These calculated values have been blurred a little, so none is exact

approximate HSE06 gives an Y–C defect pair (Y_Hf–C_O) in HfO2 (space group Pca21) (remark: the host may rearrange around C_O–Y_Hf(+5); C_O–Y_Hf(+5) may not be converged; the host may rearrange around C_O(+6); C_O(+6) may not be converged; the host may rearrange around Y_Hf(+1)) a complex binding energy for Fermi level at the host's own trapped hole's level (positive if bound) of 0.46 eV.